Estimated by a model fitted to DFT

ML-predicted r2SCAN+rVV10 predicts that Bi2O2Se(112) on top of Ga2Te5(100) has a work of separation of 0.37 J/m².
ML-predicted r2SCAN+rVV10 gives TiAl3(112) on top of CuInS2(103) (remark: this method failed a lab check: work of separation) a work of separation of 1.72 J/m².
ML-predicted r2SCAN+rVV10 predicts that Ba3As2O8(01-12) on top of KErS2(10-14) has a work of separation of 0.63 J/m².
ML-predicted r2SCAN+rVV10 gives I4/mmm SnF4(001) on Fm-3m SrS(100) a work of separation of 0.48 J/m².
ML-predicted r2SCAN+rVV10 gives Mo(110) on top of Pt2Te3(0001) a work of separation of 2.12 J/m².
ML-predicted r2SCAN+rVV10 gives M′-fergusonite-structured YTaO4(−111) covered by CuZn(110) (remark: this method failed a lab check: a work of adhesion's change between two substrates) a work of separation of 0.68 J/m².
ML-predicted r2SCAN+rVV10 gives RuAl(110) on top of ScB12(110) a work of separation of 4.75 J/m².
ML-predicted r2SCAN+rVV10 predicts that NiSb2(010) on top of SiO2(001) [P4_32_12] (remark: this method failed a lab check: work of separation) has a work of separation of 1.21 J/m².
ML-predicted r2SCAN+rVV10 gives Fd-3m YNi2(110) on P63/mmc ZrNi3(10-10) a work of separation of 3.95 J/m².
ML-predicted r2SCAN+rVV10 gives NiSi(111) on top of AgGaTe2(110) (remark: this method failed a lab check: work of separation) a work of separation of 1.54 J/m².
ML-predicted r2SCAN+rVV10 predicts that rhombohedral perovskite-structured LaAlO3(10−14) covered by Ir(001) (remark: this method failed a lab check: a work of adhesion's change between two substrates) has a work of separation of 1.76 J/m².
ML-predicted r2SCAN+rVV10 gives Pn-3m Cu2O(111) on Pnnm FeAs2(010) a work of separation of 1.64 J/m².
ML-predicted r2SCAN+rVV10 gives AlB2(0001) on top of tetragonal MoO2(100) a work of separation of 3.24 J/m².
ML-predicted r2SCAN+rVV10 predicts that P63/mmc Ho(10-10) on P63/mmc PtSn(10-10) has a work of separation of 3.15 J/m².
ML-predicted r2SCAN+rVV10 gives CaPdF6(01-12) on top of CdCl2(0001) a work of separation of 0.13 J/m².
ML-predicted r2SCAN+rVV10 predicts that Pd(111) on top of YbPd(110) has a work of separation of 3.44 J/m².